Predictions of a model fitted to DFT for materials that may not exist

Q: What does ML-HSE06 with spin–orbit coupling give for the In0.125Al0.75Ga0.125As/AlAsSb (68.75% Sb) heterojunction, strained to InAs (001) (remark: this method failed a lab check)?
A: The barrier height for holes going from In0.125Al0.75Ga0.125As to AlAs0.3125Sb0.6875 is -0.19 eV.

Task: estimate the ML-r2SCAN with HSE06 band edges result for Mg_Cu in tetragonal CuBO2 [I-42d, no. 122] (remark: further charges may be stable).
Answer: (1+/0) CTL above the VBM 2.92 eV

Q: What does ML-r2SCAN+rVV10 give for amorphous C23H42N15Si20 (2.343 g/cc) (remark: a learned potential made the glass)?
A: The formation energy per atom is -0.27 eV/atom.

Q: What does ML-r2SCAN meta-GGA give for a (100) slab of orthorhombic Ga2BAs3 [Imm2, no. 44] (from the bulk band edges)?
A: The ionization energy is 4.94 eV.